{"compound": "amorphous Ge35Si25Ba29Se11", "method": "an ML model of a learned potential", "mass density [g/cc]": 4.66}
{"compound": "PtMgO3", "space_group": "No. 15", "system": "calculated at 300 K", "method": "ML-DFT (r2SCAN)", "isotopically pure lattice thermal conductivity [W/(m K)]": 26.2}
{"compound": "DyNiSrSe3", "space_group": "No. 63", "method": "ML-DFT (r2SCAN)", "conduction-band effective mass [m_e]": 2.50}
{"compound": "In2Te4O11", "space_group": "No. 15", "method": "ML-DFT (r2SCAN)", "high-frequency dielectric constant": 4.50}
{"compound": "Cr7Ta7B16Se8S8", "space_group": "No. 164", "method": "ML-DFT (r2SCAN)", "ρ(300 K) [μΩ·cm]": 61}
{"compound": "V6Sr4Ba6O25", "space_group": "No. 1", "method": "ML-r²SCAN+U", "shear modulus G [GPa]": 32.3}
{"compound": "CaMg2F6", "space_group": "No. 71", "method": "ML-DFT (r2SCAN)", "ε_s": 6.47}
{"compound": "ScTiTaO6", "space_group": "P-31c", "method": "ML-DFT (r2SCAN)", "shear modulus G [GPa]": 97}
{"compound": "Al2Bi2SrO7", "space_group": "No. 139", "system": "Si_Al center, growth conditions giving the lowest defect formation energy", "method": "ML-r²SCAN with HSE06 band edges", "remark": "further charges may be stable", "formation energy with the Fermi level at midgap [eV]": 0.77}
{"compound": "double perovskite NbLuSr2O6", "system": "vacancy-mediated niobium self-diffusion, ion charge: 2, path: the easiest", "method": "ML-HSE06 on a learned potential's paths", "migration barrier [eV]": 3.10}
{"compound": "scandium", "space_group": "No. 191", "system": "isolated Al solute atom", "method": "ML-DFT (r2SCAN)", "solution energy E_sol (elemental solute reference) [eV]": -1.02}
{"compound": "NaNdFeMoSO9", "space_group": "P21", "method": "ML-DFT (r2SCAN)", "formation enthalpy [eV per atom]": -2.23}